Approximate values from a learned model for materials that may not exist (not calculations):

Task: estimate the ML-hybrid DFT (HSE06) result for NaLaO<sub>2</sub> (P2<sub>1</sub>/c).
Answer: birefringence 0.044

Task: estimate the ML-DFT (r2SCAN) result for MgAlInGaNiRh (I4mm).
Answer: absorption of a small sphere in water (700 to 1350 nm) 5.35 μm²/μm³